Values estimated by a neural network for materials that may not exist:

With ML-r2SCAN, we obtain for a cobalt/silicon(001) Schottky contact an interface energy per unit area of 0.72 J/m².